# ML estimates (not first-principles results)

| compound | space group | case | theory | remark | result |
|---|---|---|---|---|---|
| IrMnO4 | R-3, no. 148 | - | ML-r2SCAN, quasi-harmonic to first order | - | mean linear thermal expansion at 300 K by r2SCAN 5.4 10⁻⁶/K |
| LaPt2/Ga2AsSb (110) | - | - | ML-r2SCAN | - | interface energy 0.14 J/m² |
| CdAg2SiTe3Se | Cm, no. 8 | point defect N_Te | an ML model of the study of a defect (r2SCAN+rVV10, against HSE06's band edges) | further charges may be stable | defect's formation energy in mid-gap, under the growth that favours it 3.17 eV |
| ScPt3/diamond (110) | - | - | ML-r2SCAN with HSE06 band edges | this method failed a lab check | electron barrier 4.22 eV |